Calculated results with some random noise added

alpha-Al2O3 [R-3c], Zn on Al's site next to Zr on Al's site; approximate HSE06 hybrid DFT; (-/0) acceptor level below the conduction band 1.67 eV
monoclinic HfO2 [#14], complex formed by niobium on the hafnium site and sulfur on the oxygen site; approximate HSE06 hybrid DFT (remark: a level of Nb_Hf–S_O may be missing); (0/+) donor level below the conduction band 2.16 eV
monoclinic ZrO2, complex formed by chlorine on the oxygen site and lanthanum on the zirconium site; approximate HSE06 hybrid DFT; (-/0) acceptor level below the conduction band -0.33 eV
quartz (SiO2) [#154], complex formed by germanium on the silicon site and an oxygen interstitial; approximate HSE06 hybrid DFT; (2-/-) double acceptor level below the conduction band 3.24 eV
monoclinic HfZrO4 [#7], complex formed by carbon on the oxygen site and lanthanum on the zirconium site, an ordered alloy; approximate HSE06 hybrid DFT; (3-/-) transition level below the conduction band 1.8 eV
CaF2 [Fm-3m], interstitial F next to interstitial F; approximate HSE06 hybrid DFT; (2-/-) double acceptor level below the conduction band 7.33 eV
monoclinic Ga2O3, complex formed by carbon on the oxygen site and a lithium interstitial defect; approximate HSE06 hybrid DFT (remark: the host may rearrange around C_O–Li_i(+3); the host may rearrange around C_O–Li_i(+4)); (3+/4+) transition level below the conduction band 2.1 eV
zincblende GaP, complex formed by sulfur on the phosphorus site and a gallium vacancy; approximate HSE06 hybrid DFT (remark: at or just beyond a band edge in HSE06); (0/+) donor level below the conduction band 2.47 eV
zincblende BN, silicon on the boron site; approximate HSE06 hybrid DFT; (-/+) transition level below the conduction band 0.23 eV
zincblende AlAs [#216], complex formed by silicon on the aluminum site and an aluminum vacancy; approximate HSE06 hybrid DFT (remark: Si_Al–v_Al can rearrange into a lower defect); (2-/-) double acceptor level below the conduction band 0.61 eV
Si-I, complex formed by indium on a lattice site and a carbon interstitial defect; approximate HSE06 hybrid DFT; (-/0) acceptor level below the conduction band 0.32 eV
wurtzite AlN, aluminum–nitrogen divacancy; approximate HSE06 hybrid DFT; (-/0) acceptor level below the conduction band 3.48 eV